Surrogate-model predictions for possibly hypothetical materials (not calculations)

crystal  functional  remark  Ec(film) - Ec(substrate) [eV]
C2/m Zn2V2O7(021) on F-43m CdS(110)  ML-r2SCAN+rVV10 with HSE06 band edges  -  -0.46
SmSI(0001) [R-3m]/KNdTe₂(10-14) [R-3m] heterojunction  ML-r2SCAN+rVV10 with HSE06 band edges  4f levels left out  -0.50
Pnma YF3(010) on F-43m InP(110)  ML-r2SCAN+rVV10 with HSE06 band edges  -  3.53
I4/mmm BaO2(110) on Fm-3m MgS(100)  ML-r2SCAN+rVV10 with HSE06 band edges  -  -0.80
BaZnOS(010) [Cmcm]/MoTe₂(0001) [P6₃/mmc] heterojunction, fit 2  ML-r2SCAN+rVV10 with HSE06 band edges  -  1.04
Ga₂Te₅(101) [I4/m]/LaFeO₃(001) [Pnma] heterojunction, fit 2  ML-r2SCAN+rVV10 with HSE06 band edges  -  -0.46
RuSi(100) [P2₁3]/ZrSe₂(0001) [P-3m1] heterojunction  ML-r2SCAN+rVV10 with HSE06 band edges  -  0.22
InGa₃N₄(010) [Cm] [wurtzite (11-20)]/BeSe(110) [F-43m] heterojunction  ML-r2SCAN+rVV10 with HSE06 band edges  -  -1.65
Al₅C₃N(0001) [P6₃/mmc]/BaZrO₃(100) [Pm-3m] heterojunction  ML-r2SCAN+rVV10 with HSE06 band edges  -  -0.02
Pa-3 MgSe2(100) on P63/mmc SrIn2P2(0001)  ML-r2SCAN+rVV10 with HSE06 band edges  -  0.48
ZnTe(100) [F-43m]/BaO(100) [Fm-3m] heterojunction  ML-r2SCAN+rVV10 with HSE06 band edges  -  0.43
AlAs(110) [F-43m]/LaOBr(001) [P4/nmm] heterojunction  ML-r2SCAN+rVV10 with HSE06 band edges  -  -1.01
Cmc21 Y3GaO6(110) on P-4m2 Ga2AsP(100) [zincblende (110)]  ML-r2SCAN+rVV10 with HSE06 band edges  -  0.85
C2/m Ca3V2O8(100) on Pm-3m SrTiO3(100)  ML-r2SCAN+rVV10 with HSE06 band edges  -  1.21
ScAlN₂(010) [Pmc2₁] [wurtzite (10-10)]/Sr₃Sn₂O₇(100) [Cmcm] heterojunction  ML-r2SCAN+rVV10 with HSE06 band edges  -  2.27
InTaO₄(010) [P2/c]/GeS(001) [Pnma] heterojunction  ML-r2SCAN+rVV10 with HSE06 band edges  -  0.78
HfS₂(0001) [P-3m1]/Bi₂MoO₆(100) [Pca2₁] heterojunction, fit 2  ML-r2SCAN+rVV10 with HSE06 band edges  -  -0.30
Cu₂MgSiS₄(010) [Pmn2₁]/HfS₃(001) [P2₁/m] heterojunction  ML-r2SCAN+rVV10 with HSE06 band edges  -  1.94
CaS(100) [Fm-3m]/SiO₂(100) [P4₁2₁2] heterojunction  ML-r2SCAN+rVV10 with HSE06 band edges  -  -1.69
MnTiO₃(01-12) [R-3]/CuBS₂(101) [I-42d] heterojunction  ML-r2SCAN+rVV10 with HSE06 band edges  -  -0.49
HfSe₃(10-1) [P2₁/m]/Ga₂AsP(100) [P-4m2] [zincblende (110)] heterojunction  ML-r2SCAN+rVV10 with HSE06 band edges  -  -0.66
InN(10-10) [P6₃mc]/RbTbSe₂(0001) [R-3m] heterojunction  ML-r2SCAN+rVV10 with HSE06 band edges  4f levels left out  -3.16
Pna21 ZnGeN2(100) on F-43m InSb(110)  ML-r2SCAN+rVV10 with HSE06 band edges  -  1.58
P4/nmm WO3(001) on Pna21 BeSiN2(010)  ML-r2SCAN+rVV10 with HSE06 band edges  -  -5.64
Gd₂Ti₂O₇(100) [Fd-3m]/Ga₂AsP(100) [P-4m2] [zincblende (110)] heterojunction  ML-r2SCAN+rVV10 with HSE06 band edges  4f levels left out  -0.57
RuP₂(010) [Pnnm]/SrMg₂As₂(0001) [P-3m1] heterojunction  ML-r2SCAN+rVV10 with HSE06 band edges  -  -1.13
YOF(0001) [R-3m]/ThOTe(001) [P4/nmm] heterojunction  ML-r2SCAN+rVV10 with HSE06 band edges  -  3.98
SiC₂N₄(111) [Pn-3m]/SiC(111)B [F-43m] heterojunction, fit 2  ML-r2SCAN+rVV10 with HSE06 band edges  -  2.01
P-4m2 AlInP2(001) [zincblende (100)] on F-43m InSb(110)  ML-r2SCAN+rVV10 with HSE06 band edges  -  1.34
GeS(100) [Pnma]/Al₂O₃(0001) [R-3c] heterojunction  ML-r2SCAN+rVV10 with HSE06 band edges  -  -4.17
NaCl(100) [Fm-3m]/ZnGeAs₂(101) [I-42d] heterojunction  ML-r2SCAN+rVV10 with HSE06 band edges  -  2.48
CuI(110) [F-43m]/Ge(100) [Fd-3m] heterojunction  ML-r2SCAN+rVV10 with HSE06 band edges  -  0.96